Learned estimates of DFT results for real and hypothetical materials:

strontium hexafluorozirconate (space group Cmme), S_F by ML-r²SCAN with HSE06 band edges (remark: further charges may be stable) -> (0/−) thermodynamic transition level above the valence band edge 4.8 eV
Sc2InGa2N5 (space group P-1), Ni_In by ML-DD-RSH-CAM (remark: further charges may be stable) -> (0/−) thermodynamic transition level above the valence band edge 1.0 eV